Surrogate-model predictions for real and hypothetical materials (not calculations).

We ran ML-r2SCAN with HSE06 band edges on a Cr atom occupying a Zn lattice site in BeZn₇Se₈ (#216) (remark: further charges may be stable) and found that its ε(0/-) − Ev is 2.15 eV.

We ran ML-r2SCAN+rVV10 on a-Al₁₆.₉B₉.₉Ba₁₀.₃Si₄.₁O₅₈.₈ (remark: a learned potential made the glass) and found that its ΔE_form is -3.09 eV atom⁻¹.

We ran ML-DFT-r2SCAN on the Sc₅Ga₆(100) surface (#71) and found that its electron work function is 3.93 eV.

When amorphous Si43Sc30P27 oxide is calculated with ML-r2SCAN with HSE06's shift (remark: a learned potential made the glass; this method failed a lab check), the estimated band gap energy by the Tauc method is 6.29 eV.

We ran ML-DFT-HSE06 on Gd₄SiS₃ (#139) and found that its estimated Eg is 0.00 eV.

We ran ML-DFT-r2SCAN on the Cd₃CuS₄(210) surface (#31) and found that its specific surface energy is 0.43 J m-2.

We ran ML-DFT-r2SCAN on the Na₄Cu₂SbSe(010) surface (#31) and found that its specific surface energy is 0.26 J m-2.

When a-Hf₁₃.₉Ta₁₁Si₆.₆O₆₈.₅ is calculated with ML-r2SCAN+rVV10 (remark: a learned potential made the glass), the ΔE_form is -3.28 eV atom⁻¹.

We ran ML-r2SCAN and r2SCAN+rVV10 on Cs₄RaBr₆ (#167) and found that its ε∞ is 2.68.

We ran ML-DFT-r2SCAN on Ni₄Be₈Si (#194) and found that its Drude plasma frequency is 4.20 eV.

When a N atom occupying an O lattice site in Ba₂MgGe₂O₇ (#113) is calculated with ML-DD-RSH-CAM (remark: further charges may be stable), the ε(+/0) − Ev is 2.33 eV.

We ran ML-r2SCAN+rVV10 on the MgNi₂SbO₆(022̄1) surface (#146) and found that its specific surface energy is 1.61 J m-2.

When ML GeS contacted by Pb(110) is calculated with ML-r2SCAN+rVV10, the unrelaxed work of adhesion is 0.48 J m-2.

We ran ML-DFT-PBEsol on Fe3Pd (Pm-3n) and found that its electron-phonon resistivity at 300 K is 6.2 uOhm cm.

We ran ML-HSE06 + spin-orbit coupling on the In₀.₄₃₇₅Ga₀.₅₆₂₅Sb/Hg₀.₁₂₅Mg₀.₈₇₅Se heterojunction, strained to GaSb (001) (remark: this method failed a lab check) and found that its valence band offset Ev(first layer) − Ev(second layer) is 2.06 eV.

We ran an ML model of the study of adsorption in HSE06 (starting from r2SCAN's structures) on the Li₄C₃(001) surface (#12) and found that its adsorption energy E_ads of S at the HSE06 level is -1.26 eV.